Surrogate-model predictions

Q: What does surrogate HSE give for the Fe_In–Ca_In pair in monoclinic IGZO (space group P2/m) (an ordered alloy)?
A: The E_b (Ca_In (q = 0) + Fe_In (q = +1) ⇌ (Ca_In-Fe_In) (q = +1), > 0 is attractive) is 0.53 eV.

Task: estimate the ML-HSE result for Ni on Cu's site next to interstitial Na in Cu2O (space group Pn-3m).
Answer: E_b (neutral defects, > 0 is attractive) 1.03 eV

Q: What does surrogate HSE give for the V_Al–Fe_Al pair in wurtzite aluminum nitride?
A: The E_b (Fe_Al (q = 0) + V_Al (q = 0) ⇌ (Fe_Al-V_Al) (q = 0), > 0 is attractive) is 0.27 eV.

Task: estimate the surrogate HSE result for the Li_i–N_Si pair in zinc blende Si0.5Ge0.5 (an ordered alloy).
Answer: E_b (neutral defects, > 0 is attractive) 1.33 eV